- amorphous Si56Ca30B14 oxide: ML-r2SCAN with HSE06's shift (remark: a learned potential made the glass; this method failed a lab check) predicted Tauc gap energy E_T 6.71 eV
- Pt5Si(130) slab (Pmmn): ML-r2SCAN work function φ 5.47 eV